Predictions of a model fitted to DFT for possibly hypothetical materials:

Ag8SnSe6 (Pmn21) | ML-r²SCAN | mh: 1.27 m_0
Ba2AlVO6 (No. 14) | ML-r²SCAN | mh: 2.85 m_0
C12H14HgN4O7S (No. 9) | ML-r2SCAN+rVV10 | mh: 10.4 m_0
RbMgGaP2 (No. 12) | ML-r2SCAN+rVV10 | mh: 1.08 m_0